Surrogate-model predictions

| crystal | space group | case | method | remark | result |
|---|---|---|---|---|---|
| bulk 2H-WSe2 | - | +2 state of diffusing Ge interstitials | estimated r2SCAN | - | activation energy for migration 1.39 eV |
| tetragonal SrTiO3 | - | B on the Sr site next to a B atom occupying a Ti site | ML-HSE06 | shallow levels aren't counted | +2/0 thermodynamic level (from VBM) 0.65 eV |
| monoclinic ZrO2 | - | nearest-neighbor pair of P substituting for O and Mg in place of one Zr atom | ML-estimated HSE06 | - | pair binding energy for a Fermi level at mid-gap 2.57 eV |
| hexagonal La2O3 | P-3m1 | C on the La sublattice adjacent to Ga on the La sublattice | ML-estimated HSE06 | shallow levels aren't counted | transition level above valence band (-1/-3) 4.05 eV |
| rock-salt TiN | - | Ag_N with a neighbouring V_N | surrogate r2SCAN | - | energy barrier for diffusion (excluding formation) 3.46 eV |
| zinc-blende ZnTe | - | Ti substituting for Zn next to a single Zr atom replacing Zn | ML-HSE06 | - | neutral-state association energy 0.22 eV |
| theta-Al2O3 | - | K interstitial beside Li in place of one Al atom | ML-estimated HSE06 | shallow levels aren't counted | ε(+1/0) above the valence band maximum 0.71 eV |
| α-quartz SiO2 | - | 1NN complex of one Be atom in an interstitial position with K at an interstitial site | ML-estimated HSE06 | - | complex binding energy for total charge +3 -1.49 eV |
| 2H-MoS2 | P63/mmc | Be on Mo's site next to a vacancy of S | ML-estimated HSE06 | - | binding energy of the -1 complex 1.37 eV |
| bulk 2H-WS2 | - | Fe_W-Mo_W complex | estimated HSE06 | - | binding energy at E_F = the conduction band's bottom -0.19 eV |
| wurtzite AlN | - | Cl_N substitutional defect immediately neighbouring the Mn interstitial | ML-estimated HSE06 | - | binding energy (positive if they attract) (Fermi level at the valence band's top) -2.84 eV |
| monoclinic HfO2 | - | Nb on the Hf site paired with a F atom at an interstitial site | surrogate HSE06 | shallow levels aren't counted | ε(+1/0) referenced to the valence band edge 0.9 eV |